# Predictions of a model fitted to DFT for possibly hypothetical materials

We ran ML-r2SCAN meta-GGA on an InGeSe3(0001) slab (P-31m, No. 162) and found that its E_vac − E_VBM is 6.18 eV. When the interface of β-Ga2O3 with β-(InxGa1−x)2O3 (x = 0.25), pseudomorphic on β-Al1.25In0.25Ga0.5O3(010) is calculated with an ML model of a dielectric-dependent hybrid + SOC (remark: this method failed a lab check), the VBO (first layer relative to the second layer) is -0.10 eV. We ran ML-r2SCAN with HSE06 band edges on aluminum incorporated on the zirconium sublattice in Bi2ZnZrO6 (R3, No. 146) (in the growth limit that most favours this defect) (remark: further charges may be stable) and found that its midgap formation energy is -0.02 eV. We ran ML-HSE06 hybrid DFT on Rb4CaHg3F12 (Im-3m) and found that its estimated band gap E_g is 3.38 eV. We ran ML-r2SCAN meta-GGA on SrBiTeO6 (C2, No. 5) and found that its m_h is 8.7 m₀. We ran ML-r2SCAN+rVV10 on Ga2SnTe (I-42d) (remark: without LO-TO splitting) and found that its highest-frequency Γ mode without LO–TO splitting is 241 cm^-1. When LiSr3AlAs2Se2 (P2/m, No. 10) is calculated with ML-r2SCAN meta-GGA, the electronic dielectric permittivity ε_el (r2SCAN meta-GGA) is 6.28. We ran ML-r2SCAN with HSE06 band edges on gadolinium incorporated on the sodium sublattice in Na3CdOF3 (P4/mmm, No. 123) (remark: further charges may be stable; 4f levels left out) and found that its (0/−1) thermodynamic transition level above the valence band edge is 2.59 eV.